Crystal & Space group & System & Method & Remark & Result \\
\hline
Ag$_4$ScTe$_4$ & Cmm2, no. 35 & - & ML-r2SCAN+rVV10 & - & estimated band gap 0.00 eV \\
Zn4V2O9 & P21 & Ti on V's site, in the growth that favours it most & ML-r2SCAN with HSE06 band edges & further charges may be stable & formation energy with Fermi level in mid gap 1.00 eV \\
amorphous Zn44Ga41Sn15 oxide & - & - & ML-r2SCAN+rVV10 & a learned potential made the glass & formation energy -1.79 eV/atom \\
ZrCo$_5$BP & I4/mcm, no. 140 & pair of B_Co and Co_B antisite defects, charge: 0 & ML-r²SCAN & - & energy to exchange two nearby atoms 2.38 eV \\
CdS$_2$ & Pa$\bar{3}$, no. 205 & Cl on the S site, defect formation energy minimized over growth conditions & ML-r2SCAN with HSE06 band edges & further charges may be stable & formation energy with Fermi level in mid gap 0.58 eV \\
Ta$_{20}$FeSi$_4$Ge$_{14}$ & Immm, no. 71 & - & ML-r²SCAN & - & mean linear thermal expansion at 300 K 7.5 ppm/K \\
1L-BiOBr/Re(10$\bar{1}$0) interface & - & - & ML-r2SCAN+rVV10 & - & unrelaxed work of separation 0.64 J/m² \\
amorphous As–P–Se (15 at.% As, 51 at.% P and 34 at.% Se) & - & - & ML-r2SCAN+D3 & a learned potential made the glass & formation energy -0.02 eV/atom \\
In$_3$AsSe$_3$ & Pm, no. 6 & - & ML-r2SCAN+rVV10 & - & mean electron mass 0.120 m_e \\
CaZn$_3$Ge$_2$ & C2/m, no. 12 & - & ML-r²SCAN & - & energy of formation -0.30 eV/atom \\
(20$\bar{1}$) Bi$_2$AsSeS surface & C2/m, no. 12 & - & ML-r2SCAN+D4 & - & ionization energy 4.55 eV \\
Mg$_6$ZnCdTe$_4$Se$_4$ & C2/m, no. 12 & Mg vacancy migration, ion charge: 2, path: the easiest & ML-HSE06 on a learned potential's paths & - & migration barrier 0.71 eV \\
ScAu & Pm-3m & (111) surface & ML-r²SCAN & - & work function 3.27 eV \\
amorphous Hf–Si–Te (37 at.% Hf, 37 at.% Si and 26 at.% Te) & - & - & ML-r2SCAN+rVV10 & a learned potential made the glass & Young's modulus 69 GPa \\
(0001) NiS surface & P6$_3$/mmc, no. 194 & - & an ML model of the study of adsorption in HSE06 (starting from r2SCAN's structures) & - & adsorption energy of N by HSE06 2.04 eV \\
(001) Ru$_4$Ni$_3$ surface & I4/mmm, no. 139 & - & ML-RPBE & - & adsorption energy of Cl by RPBE -1.07 eV \\
RbNpH$_2$Br$_8$ & R3m, no. 160 & - & an ML model of an optimally tuned hybrid with spin-orbit coupling & - & estimated band gap 3.13 eV \\
MnCaB$_6$ & Cm, no. 8 & - & ML-r²SCAN & - & bulk modulus 163 GPa \\
2L-V$_3$PbTe$_6$ & - & - & ML-r2SCAN+rVV10 & this method failed a lab check & work of separation 0.370 J/m² \\
Mg$_4$CrPt$_5$ & P4/mmm, no. 123 & - & ML-r²SCAN & - & plasma frequency 4.21 eV \\
amorphous Sb35Ag16Te49 & - & - & ML-r2SCAN+rVV10 & a learned potential made the glass & density 6.37 g/cm³ \\
amorphous Hf47Sc39Mo14 oxide & - & - & ML-r2SCAN with HSE06's shift & a learned potential made the glass; this method failed a lab check & estimated Tauc gap 4.03 eV \\
Ta4Co5As5 & I-4 & Al on As's site, in the growth that favours it most & ML-r2SCAN with HSE06 band edges & further charges may be stable & formation energy with Fermi level in mid gap 1.57 eV \\
Sr(HSeO3)2 & P-1 & at 300 K & ML-r²SCAN & - & isotopically pure lattice thermal conductivity 1.40 W/(m K) \\